Approximate values from a learned model for materials that may not exist.

## monoclinic Rb3TlSe3 (No. 12)
ML-r2SCAN+rVV10 results
predicted SOC-corrected minimum direct gap: 1.72 eV